Estimates, from a fitted model

Table. ML-estimated Debye temperature Θ_D [kelvin].
Mn2As4Te3O18: 318
TmPt2.28Al0.72: 261
BaSi12Rh4: 457
In5YSi: 196
Nb0.74In0.26O2: 493
Sn2Ni3Te2: 230
As2Sn2Tm5: 245
LaB2Pd2 (space group F222): 280
HgRb2I4: 84.4
Mo3Ni: 425
Co1.125Rh0.125Ge: 410
HfPd2Si: 235
Li4SrP12: 385
CuAgCa: 229
Ca2IrS4: 279
Al8Co4Zr: 563
NdSiPt2: 250
GaHoSb2: 233
Eu0.99Ca0.01 (space group Im-3m): 117
CeCaO3: 452
Fe2GdH20: 402
In8Pb3S14.8O0.2: 229
DySb2Au: 194
PbY2: 226